crystal	symmetry	theory	remark	result
ZrNbCoNiSi2	Pmn21, No. 31	ML-r2SCAN meta-GGA	probably metallic, and in good metals electrons carry most of the heat	minimum lattice thermal conductivity 1.44 W m-1 K-1
Ga2NiSb7Te3As2	P21/m, No. 11	ML-r2SCAN+rVV10	-	single-crystal elastic constant C11 70 GPa